ML-HSE06 predicts that MnSn2O6 (P42/mnm) has a net magnetic moment of 0.000 μB/atom.

ML-r²SCAN gives Ca2ZnAs2 (P-6m2) a net magnetic moment of 0.000 μB/atom.

ML-r2SCAN+D4 gives MnPo2 (Immm) a net magnetic moment of 0.387 μB/atom.

ML-r2SCAN+U gives CeMn3GeBr11 (P3m1) a net magnetic moment of 0.332 μB/atom.